ML-r²SCAN+D3 predicts that a-Ge14Sb17Se43S26 (remark: a learned potential made the glass) has an energy of formation (E_form) of -0.17 eV/atom.
ML-DFT-r2SCAN gives amorphous Sr46Al31Si23 oxide (remark: a learned potential made the glass) an energy of formation (E_form) of -3.19 eV/atom.
ML-DFT-r2SCAN gives a-Ti0.63Si0.35La0.02O1.058N0.621 (remark: a learned potential made the glass) an energy of formation (E_form) of -2.20 eV/atom.
ML-r²SCAN+D3 predicts that Ga68Ge24Sb8 metallic glass (remark: a learned potential made the glass) has an energy of formation (E_form) of -0.32 eV/atom.
ML-DFT-r2SCAN predicts that amorphous 73.4SiO2·15.8La2O3·10.8Al2O3 (remark: a learned potential made the glass) has an energy of formation (E_form) of -3.17 eV/atom.
ML-DFT-r2SCAN predicts that amorphous Se96Mg4 oxynitride with 26% N (remark: a learned potential made the glass) has an energy of formation (E_form) of -1.18 eV/atom.
ML-r²SCAN+D3 predicts that a-Ga16As16Te68 (remark: a learned potential made the glass) has an energy of formation (E_form) of -0.04 eV/atom.
ML-DFT-r2SCAN predicts that amorphous 83.3SiO2·7.2Y2O3·3.9Ta2O5·5.6SrO (remark: a learned potential made the glass) has an energy of formation (E_form) of -3.04 eV/atom.